| Formula | Space group | System | Functional | Result |
|---|---|---|---|---|
| Zn2HfSiS6 | R-3m, No. 166 | calculated at 300 K | ML-r2SCAN+rVV10 | lattice component of thermal diffusivity 2.3 mm²/s |
| MoAgRb2F6 | Fm-3m, No. 225 | - | ML-r2SCAN+U | magnetic ordering temperature in the mean-field approximation 2.2 K |